Output of a DFT surrogate for known or invented materials (not calculations)

Crystal, Symmetry, Method, Reflectance R(λ_dip) [%]
La2AgAlN, P21/m, ML-r2SCAN, 35